Estimates from a network trained on simulations for materials that may not exist (not simulated directly):

Within ML-r2SCAN with HSE06 band edges, Si (110) covered by Ti2N, with Au segregated at the interface (remark: this method failed a lab check) is found to have an electron barrier height of 0.46 eV.
Within ML-r2SCAN with HSE06 band edges, SiGe (100) covered by YCu5 (remark: this method failed a lab check) is found to have an electron barrier height of 0.38 eV.
6H-SiC (0001) covered by PdSn was studied in ML-r2SCAN with HSE06 band edges (remark: this method failed a lab check), where its electron barrier height equals 1.29 eV.
Within ML-r2SCAN with HSE06 band edges, NiB on α-Ga2O3(0001) (remark: this method failed a lab check) is found to have an electron barrier height of 0.68 eV.
Within ML-r2SCAN with HSE06 band edges, GaP (110) covered by LaGa2 (remark: this method failed a lab check) is found to have an electron barrier height of 1.19 eV.
Within ML-r2SCAN with HSE06 band edges, Si (110) covered by Mn5Si3, with Te segregated at the interface (remark: this method failed a lab check) is found to have an electron barrier height of 0.23 eV.
Within ML-r2SCAN with HSE06 band edges, SiGe (100) covered by TiAl3 (remark: this method failed a lab check) is found to have an electron barrier height of 0.49 eV.
Within ML-r2SCAN with HSE06 band edges, Si (111) covered by TiCu (remark: this method failed a lab check) is found to have an electron barrier height of 0.30 eV.
Ga2AsSb (001) covered by MnSi was studied in ML-r2SCAN with HSE06 band edges (remark: this method failed a lab check), where its electron barrier height equals 0.10 eV.
Within ML-r2SCAN with HSE06 band edges, BP (001) covered by Pt3Pb (remark: this method failed a lab check) is found to have an electron barrier height of 1.28 eV.
Within ML-r2SCAN with HSE06 band edges, AlGaN2 (0001) covered by V3Pd (remark: this method failed a lab check) is found to have an electron barrier height of 0.81 eV.
Within ML-r2SCAN with HSE06 band edges, ZrRu2 on AlAs(001) (remark: this method failed a lab check) is found to have an electron barrier height of 0.73 eV.
Within ML-r2SCAN with HSE06 band edges, BAs (001) covered by YIn3 (remark: this method failed a lab check) is found to have an electron barrier height of 1.08 eV.
GaN (000-1) covered by LaGa2 was studied in ML-r2SCAN with HSE06 band edges (remark: this method failed a lab check), where its electron barrier height equals 1.02 eV.
c-BN (110) covered by Pd2Si was studied in ML-r2SCAN with HSE06 band edges (remark: this method failed a lab check), where its electron barrier height equals 2.65 eV.
Within ML-r2SCAN with HSE06 band edges, Y5Ge3 on AlGaN2(000-1) (remark: this method failed a lab check) is found to have an electron barrier height of 1.98 eV.
Within ML-r2SCAN with HSE06 band edges, O-terminated diamond (100) covered by ScNi2Ga (remark: this method failed a lab check) is found to have an electron barrier height of 3.49 eV.
GaN (0001) covered by YPd3 was studied in ML-r2SCAN with HSE06 band edges (remark: this method failed a lab check), where its electron barrier height equals 1.30 eV.
Ti3Sb on α-Ga2O3(0001) was studied in ML-r2SCAN with HSE06 band edges (remark: this method failed a lab check), where its electron barrier height equals -0.06 eV.
Within ML-r2SCAN with HSE06 band edges, AlN (000-1) covered by IrTe2 (remark: this method failed a lab check) is found to have an electron barrier height of 3.64 eV.
Within ML-r2SCAN with HSE06 band edges, AlAs (001) covered by ScZn (remark: this method failed a lab check) is found to have an electron barrier height of 0.53 eV.
IrSn2 on GaP(001) was studied in ML-r2SCAN with HSE06 band edges (remark: this method failed a lab check), where its electron barrier height equals 1.35 eV.
Within ML-r2SCAN with HSE06 band edges, InP3 on AlGaN2(000-1) (remark: this method failed a lab check) is found to have an electron barrier height of 1.49 eV.
Within ML-r2SCAN with HSE06 band edges, PdCu3 on InAlAs2(001) (remark: this method failed a lab check) is found to have an electron barrier height of 0.62 eV.
Ge (110) covered by HfSn was studied in ML-r2SCAN with HSE06 band edges (remark: this method failed a lab check), where its electron barrier height equals 0.49 eV.
Within ML-r2SCAN with HSE06 band edges, Pt3Sn on O-terminated diamond(001) (remark: this method failed a lab check) is found to have an electron barrier height of 2.37 eV.
Within ML-r2SCAN with HSE06 band edges, TiOs on ZnO(000-1) (remark: this method failed a lab check) is found to have an electron barrier height of 0.31 eV.
Within ML-r2SCAN with HSE06 band edges, CaSi on AlN(000-1) (remark: this method failed a lab check) is found to have an electron barrier height of 3.01 eV.
GaAs (100) covered by NbN was studied in ML-r2SCAN with HSE06 band edges (remark: this method failed a lab check), where its electron barrier height equals 0.79 eV.
GaN (000-1) covered by Ni3Al was studied in ML-r2SCAN with HSE06 band edges (remark: this method failed a lab check), where its electron barrier height equals 0.99 eV.
Within ML-r2SCAN with HSE06 band edges, F-terminated diamond (100) covered by RhGa (remark: this method failed a lab check) is found to have an electron barrier height of 1.48 eV.
Within ML-r2SCAN with HSE06 band edges, Si (111) covered by Ta2B (remark: this method failed a lab check) is found to have an electron barrier height of 0.46 eV.